Cu₄Ge₂Mg₃ (space group P6̄2m, no. 189) / ML-r²SCAN / estimated band gap 0.00 eV
bilayer RhPS3 / ML-r2SCAN+rVV10 (remark: this method failed a lab check) / ideal work of separation 0.307 J m-2
(010) Mn₂Rh₃Zn surface (space group Cmmm, no. 65) / ML-r²SCAN / surface energy 2.06 J m-2
amorphous SiO₂–HfO₂ dielectric stack incorporating a layer of Ge–Sm–O with cation fractions of 75% Ge and 25% Sm / ML-r²SCAN (remark: a learned potential made the glass; this method failed a lab check; the HfO2 is largely crystalline) / threshold voltage shift -0.169 V
HoLiSe₂ (space group R3̄m, no. 166), holmium-on-selenium antisite defect / ML-r2SCAN with HSE06 band edges (remark: further charges may be stable; 4f levels left out) / charge-state transition level (+1/0) referenced to the VBM 2.14 eV
CdSe/MgS0.5Te0.5 on InP(001) / ML-HSE06 with spin–orbit coupling (remark: this method failed a lab check) / conduction-band edge of MgS₀.₅Te₀.₅ above that of CdSe 1.54 eV
Cu₄GeN₂Zn (space group P6̄m2, no. 187) / ML-r²SCAN / ħω_p 4.25 eV
ZrRu2 on β-Ga2O3(100) / ML-r²SCAN / specific interfacial energy -1.29 J m-2